These calculated values have been blurred a little, so none is exact

wurtzite GaN (P63mc), N vacancy by approximate HSE06 hybrid DFT -> (0/+1) charge transition level below the CBM 0.46 eV
alpha-Al2O3, V_O-Ge_Al by approximate HSE06 hybrid DFT (remark: Ge_Al–v_O(-3) can rearrange into a lower defect; Ge_Al–v_O can rearrange into a lower defect) -> (−3/−2) charge transition level below the CBM 1.07 eV
monoclinic HfO2 (P21/c), Lu on Hf's site next to S on O's site by approximate HSE06 hybrid DFT (remark: a level of Lu_Hf–S_O may be missing) -> (+1/+3) charge transition level below the CBM 4.05 eV
zinc-blende AlAs (F-43m, No. 216), V_As-C_As by approximate HSE06 hybrid DFT -> (−2/0) charge transition level below the CBM 0.19 eV
CuAu-type In0.5Ga0.5As, point defect V_Ga, ordered arrangement of the alloy atoms by approximate HSE06 hybrid DFT (remark: v_Ga can rearrange into a lower defect) -> (−2/−1) charge transition level below the CBM 0.35 eV
α-quartz SiO2 (P3_221, No. 154), F_i-C_Si by approximate HSE06 hybrid DFT (remark: C_Si–F_i(+1) can rearrange into a lower defect; C_Si–F_i(0) can rearrange into a lower defect; C_Si–F_i can rearrange into a lower defect) -> (0/+1) charge transition level below the CBM 6.03 eV
monoclinic ZrO2 (P21/c), Al on Zr's site next to N on O's site by approximate HSE06 hybrid DFT (remark: the host may rearrange around Al_Zr–N_O(0)) -> (−2/0) charge transition level below the CBM 3.33 eV
zinc-blende GaSb, V_Ga-Be_Ga by approximate HSE06 hybrid DFT (remark: Be_Ga–v_Ga(-1) may not be converged) -> (−2/−1) charge transition level below the CBM 0.25 eV
hexagonal GeO2, V_Ge-F_O by approximate HSE06 hybrid DFT (remark: a lower state of F_O–v_Ge(+2) may be missing; F_O–v_Ge(+1) can rearrange into a lower defect; F_O–v_Ge can rearrange into a lower defect) -> (+1/+2) charge transition level below the CBM 3.67 eV
4H-SiC, V_Si-F_C by approximate HSE06 hybrid DFT -> (+1/+2) charge transition level below the CBM 2.09 eV
diamond cubic Si (Fd-3m), Ag on Si's site by approximate HSE06 hybrid DFT (remark: at or just beyond a band edge in HSE06) -> (+1/+2) charge transition level below the CBM 1.39 eV
ordered Hf0.5Zr0.5O2 (Pc, No. 7), Y_Hf-La_Zr, ordered arrangement of the alloy atoms by approximate HSE06 hybrid DFT (remark: the host may rearrange around La_Zr–Y_Hf(+2); the host may rearrange around La_Zr–Y_Hf(+1)) -> (+1/+2) charge transition level below the CBM 5.04 eV